# Machine-learning estimates for possibly hypothetical materials (not simulated directly)

formula & space group & theory & result \\
\hline
Mg16OsSi7O32 & Cm & ML-r2SCAN meta-GGA & atomization energy per atom 5.70 eV/atom \\
triclinic IrTa(PO$_4$)$_3$ & P1, #1 & ML-r2SCAN shifted to the HSE06 gap & refractive index n$_c$ at 589 nm 1.90 \\
triclinic Nb$_6$S & P$\bar{1}$, #2 & ML-r2SCAN meta-GGA & stiffness matrix element C$_{33}$ 261 GPa \\
hexagonal Sc$_3$B$_4$Se & P$\bar{6}$m2, #187 & ML-r2SCAN meta-GGA & Young's modulus of elasticity 321 GPa \\
triclinic Ca$_2$Hf$_2$V$_8$Ga$_2$Pt & P$\bar{1}$, #2 & ML-r2SCAN meta-GGA & reflectivity at the dip 50.0 % \\
orthorhombic Ba$_2$AlGa$_2$Si & Fmmm, #69 & ML-r2SCAN meta-GGA & imaginary part of the dielectric constant due to interband transitions at 3 eV 13.3 \\
Rb2Pu3CuS8O4 & P21 & ML-r2SCAN meta-GGA & separation between the lowest conduction band and the next one of the same spin 0.01 eV \\
monoclinic Fe$_3$Bi$_2$Te$_{15}$As$_4$ & C2/m, #12 & ML-r2SCAN+rVV10 & formation energy E$_f$ calculated with spin–orbit coupling (SOC) -0.04 eV/atom \\
orthorhombic CaHfNi$_2$Al$_4$ & Amm2, #38 & ML-r2SCAN meta-GGA & Debye velocity 3.83 km s⁻¹ \\
monoclinic NiCr$_5$Sr$_8$ & P2/m, #10 & ML-r2SCAN meta-GGA & N(E$_F$) 0.562 per eV per atom \\
SiPt2S6 & R3 & ML-r2SCAN+rVV10 & Debye velocity 2.57 km s⁻¹ \\
In1 Li1 O4 Pb1 & Imma & ML-r2SCAN+rVV10 & density 7.07 g cm⁻³ \\